# Machine-learning estimates for known or invented materials

With ML-HSE06, we obtain for Ti9CrS3O24 (space group No. 18) an electronic permittivity of 4.46.
With ML-r2SCAN, we obtain for AgMgAsS3 (space group No. 198) an electronic permittivity by r2SCAN of 5.76.
With ML-r2SCAN, we obtain for CaCoRhO4 (space group No. 62) an electronic permittivity by r2SCAN of 8.1.
With ML-r2SCANh, we obtain for Mg3Ga2N4 (space group P42/n) an electronic permittivity of 4.86.
With ML-HSE06, we obtain for strontium hexafluorozirconate (space group No. 67) an electronic permittivity of 2.33.
Calculations on CaSe3O10 (space group P21/c) with ML-HSE06 yield an electronic permittivity of 2.72.
Calculations on CdMnTeO6 (space group No. 15) with ML-HSE06 yield an electronic permittivity of 4.52.
Calculations on Ag2CdGeSe2S2 (space group No. 42) with ML-r2SCAN and r2SCAN+rVV10 yield an electronic permittivity of 7.66.
With ML-r2SCAN+rVV10 and PBEsol+U, we obtain for Ba3CaCd5Te3S7 (space group No. 148) an electronic permittivity of 6.81.
Calculations on CaGe4O9 (space group No. 150) with ML-HSE06 yield an electronic permittivity of 3.11.
With ML-HSE06, we obtain for Y2ZrO5 (space group No. 15) an electronic permittivity of 3.86.
Calculations on Cs2SiAs2 (space group No. 72) with ML-r2SCAN yield an electronic permittivity by r2SCAN of 5.52.
With ML-r2SCAN and r2SCAN+rVV10, we obtain for NaBaAs (space group No. 187) an electronic permittivity of 8.3.
With ML-r2SCAN, we obtain for Al7GaN8 (space group P1) an electronic permittivity by r2SCAN of 4.36.
With ML-r2SCAN, we obtain for Eu2Ge2O7 (space group No. 8) an electronic permittivity of 3.88.
With ML-r2SCAN and r2SCAN+rVV10, we obtain for RbGaSe2 (space group No. 140) an electronic permittivity of 4.85.
With ML-r2SCAN, we obtain for zinc oxysulfate (space group No. 11) an electronic permittivity by r2SCAN of 2.85.
Calculations on SrTeWSeO6 (space group R3m) with ML-HSE06 yield an electronic permittivity of 4.31.
Calculations on Cd2SiTe2Se (space group Cmc21) with ML-r2SCAN yield an electronic permittivity of 8.1.
Calculations on Gd3MnGaS7 (space group P63) with ML-r2SCAN yield an electronic permittivity by r2SCAN of 6.96.
Calculations on gadolinium pyrogermanate (space group No. 12) with ML-HSE06, on the structure from r2SCAN yield an electronic permittivity of 3.22.
With ML-r2SCAN, we obtain for Sr12SnGeO16 (space group No. 2) an electronic permittivity by r2SCAN of 3.46.
Calculations on LiGaS2 (space group Pna21) with ML-r2SCAN yield an electronic permittivity by r2SCAN of 4.52.
With ML-r2SCAN+rVV10 and PBEsol+U, we obtain for ScAsSe3Te (space group No. 9) an electronic permittivity of 11.5.